{"compound": "Be7 O10 S4 Zn7", "space_group": "Cc", "method": "ML-r2SCAN", "predicted band gap [eV]": 3.32}